Rough figures, taken from calculations and perturbed at random.

Our approximate DFT (r2SCAN) estimate of the energy to move the impurity from the Si₀.₇₅Ge₀.₂₅ interior to the silicon interior for H_i at the Si/Si₀.₇₅Ge₀.₂₅(001) heterointerface (1.66×10¹⁴ atoms/cm²) (remark: the alloy is an ordered stand-in) is about -0.1 eV.
Note on the Mg₀.₄₃₇₅Hg₀.₅₆₂₅S–Hg₀.₁₂₅Cd₀.₃₇₅Mg₀.₅S heterointerface, pseudomorphic on InP(001): valence band offset Ev(first layer) − Ev(second layer) with approximate HSE06 + spin-orbit coupling is about 0.50 eV.
Property: activation barrier for 3D migration (upper bound); system: Cuᵢ migration in α-quartz GeO₂ (q = +2, unpaired electrons: 1); approximate DFT (r2SCAN) value: 1.2 eV.
The approximate r²SCAN+rVV10 with HSE06 band edges number for the Schottky barrier to the valence band of C2/c Pd5B2(100) on Pnna SnWO4(010) (remark: this method failed a lab check: a barrier's change between two metals on one substrate) is about 1.7 eV.
The approximate HSE06 + spin-orbit coupling prediction for the change in electron barrier height (ΔΦB,n) of Al for Si in plane 4 (site 4, with 4 Si as neighbours) at a contact of amorphous Ti0.33Si0.67 on Si, sample 2 is about 0.83 eV.
The approximate DFT (r2SCAN) data give the activation barrier for 3D migration (upper bound) for Pᵢ migration in polar orthorhombic HfO₂ (q = +5) as 2.99 eV.
Entry for the Mg–vacancy pair moving on the Ta sublattice in WC-type TaN: approximate DFT (r2SCAN) migration barrier in the (0 0 1) plane = 3.64 eV.
Density functional theory with approximate DFT (r2SCAN) puts the E(Si site, 3rd atomic layer of Si) − E(main interface site) for Be in place of Ge or Si at the interface of Si0.5Ge0.5 on Si(001) (1.69×10¹⁴ per cm²) (remark: the alloy is an ordered stand-in) at 0.48 eV.
In the case of a 2× W Σ5(310) grain-boundary supercell with B inserted interstitially at site 1, the segregation energy normalized by the number of defects from approximate DFT (r2SCAN) is -4.48 eV.
Approximate r²SCAN+rVV10 with HSE06 band edges predicts the conduction band offset Ec(top layer) − Ec(bottom layer) for an In2Se3-tet/PtTeS van der Waals heterostructure (remark: unreliable, as it has next to no gap) to be about 1.4 eV.
The approximate r²SCAN+rVV10 with HSE06 band edges conduction band offset Ec(top layer) − Ec(bottom layer) for a ZrS₃/WSe₂ van der Waals heterostructure is -1.19 eV.
Approximate r²SCAN+rVV10 predicts the work of separation without relaxation for ML SnS/Al(111) to be about 0.08 J/m².
